A fitted model's guesses for known or invented materials (not calculations).

We ran ML-r2SCAN meta-GGA on FeN5Te (P4/mmm) and found that its largest spin moment within a sphere is 2.85 μB.